# Machine-learning estimates for known or invented materials (not first-principles results)

Calculations on Ir$_{3}$Ho$_{2}$Si in No. 166 with ML-r²SCAN yield a plasma energy ħω_p of 4.41 eV.

With ML-r²SCAN, we obtain for Re$_{14}$CrU$_{7}$Y in No. 194 a plasma energy ħω_p of 2.14 eV.

With ML-r²SCAN, we obtain for Rh$_{3}$Ti$_{5}$ in No. 123 a plasma energy ħω_p of 3.56 eV.

Calculations on Pt$_{12}$Sn$_{10}$NbY$_{9}$ in No. 63 with ML-r²SCAN yield a plasma energy ħω_p of 2.38 eV.

With ML-r²SCAN, we obtain for Ga$_{2}$CuIr in No. 67 a plasma energy ħω_p of 1.78 eV.

Calculations on Y6GeS5 in C2/m with ML-r²SCAN yield a plasma energy ħω_p of 4.82 eV.

With ML-r²SCAN, we obtain for ZnCd2GaN in P-6 a plasma energy ħω_p of 4.95 eV.

With ML-r²SCAN, we obtain for Lu3Co2Si7 in Cmmm a plasma energy ħω_p of 4.08 eV.

Calculations on Mn$_{3}$Mo$_{2}$W$_{2}$ in No. 191 with ML-r²SCAN yield a plasma energy ħω_p of 2.48 eV.

Calculations on Sn$_{2}$Ag$_{2}$MgSr in No. 164 with ML-r²SCAN yield a plasma energy ħω_p of 4.68 eV.

With ML-r2SCAN, from the Fermi surface, we obtain for W$_{2}$Hf$_{2}$BaRb$_{3}$O$_{12}$ in No. 115 a mean intraband plasma frequency of 2.51 eV.

Calculations on Ru$_{2}$Mg$_{3}$ in No. 127 with ML-r²SCAN yield a plasma energy ħω_p of 3.29 eV.

Calculations on Y2CdSi2 in P4/mbm with ML-r²SCAN yield a ħω_p (r²SCAN) of 2.97 eV.

Calculations on AgCu$_{4}$Pd$_{7}$ in No. 12 with ML-r²SCAN yield a plasma energy ħω_p of 4.57 eV.

With ML-r²SCAN, we obtain for IrRuTiTa in No. 47 a plasma energy ħω_p of 5.60 eV.

Calculations on PdCuGa4 in C2/c with ML-r²SCAN yield a plasma energy ħω_p of 6.01 eV.

With ML-r2SCAN+rVV10, we obtain for LiS$_{2}$ in No. 139 a plasma energy ħω_p of 5.23 eV.

Calculations on CsPd2Rh2O8 in C2/m with ML-r²SCAN yield a plasma energy ħω_p of 0.78 eV.

With ML-r²SCAN, we obtain for Pt$_{5}$CoP in No. 123 a plasma energy ħω_p of 3.61 eV.

Calculations on TiAlFeTe$_{4}$ in No. 156 with ML-r²SCAN yield a ħω_p (r²SCAN) of 0.91 eV.

Calculations on Sn$_{2}$Pd$_{2}$NiFeTi$_{2}$ in No. 164 with ML-r²SCAN yield a plasma energy ħω_p of 2.58 eV.

With ML-r²SCAN, we obtain for Al$_{4}$Co$_{5}$Cu in No. 123 a plasma energy ħω_p of 3.60 eV.

With ML-r²SCAN, we obtain for GaCrPt$_{2}$ in No. 139 a plasma energy ħω_p of 2.72 eV.

With ML-r²SCAN, we obtain for IrCu$_{4}$Ca$_{2}$Sb$_{3}$ in No. 1 a plasma energy ħω_p of 3.32 eV.

With ML-r2SCAN+U, we obtain for Mg$_{2}$Cu$_{2}$Eu$_{3}$Ba$_{2}$O$_{12}$ in No. 1 a plasma energy ħω_p of 0.73 eV.

With ML-r²SCAN, we obtain for Cu$_{5}$Mn$_{2}$Hf in No. 139 a plasma energy ħω_p of 3.39 eV.

With ML-r²SCAN, we obtain for Mg$_{6}$As$_{3}$P$_{3}$Au$_{4}$ in No. 63 a plasma energy ħω_p of 2.26 eV.

With ML-r²SCAN, we obtain for Ni$_{6}$PtMg in No. 123 a plasma energy ħω_p of 5.13 eV.

Calculations on MnGaSn in I4/mmm with ML-r²SCAN yield a plasma energy ħω_p of 4.86 eV.

With ML-r²SCAN, we obtain for Ir$_{2}$As in No. 141 a plasma energy ħω_p of 4.58 eV.

Calculations on SnFeNi in No. 216 with ML-r²SCAN yield a plasma energy ħω_p of 6.28 eV.

Calculations on Sn$_{4}$S$_{5}$ in No. 87 with ML-r²SCAN yield a plasma energy ħω_p of 3.47 eV.